Machine-learning estimates, not calculations

rhombohedral MoB2-type MoB2(01−12) with a Nb(110) overlayer; estimated r²SCAN+rVV10 (remark: this method has passed no lab check, and failed one on pairs that react); work of separation 5.04 J/m²